Estimates for ideal, clean interfaces

P-3m1 HfTe2(0001) on I4mm BaSrTi2O6(110) [perovskite (100)] was studied in surrogate r²SCAN+rVV10 (remark: this method failed a lab check: work of separation), where its work of separation equals 0.46 J/m².

Within surrogate r²SCAN+rVV10, a CrB4 (001)/PtTe (0001) stack is found to have a work of separation of 1.54 J/m².